Estimated by a model fitted to DFT

compound & theory & remark & work of separation [J/m²] \\
\hline
ZrRu(100)/Ge3N4(10-10) & estimated r2SCAN+rVV10 & this method failed a lab check: work of separation & 4.2 \\
NbAu2(11-20)/AlB2-type YSi2(11-20) & estimated r2SCAN+rVV10 & - & 2.6 \\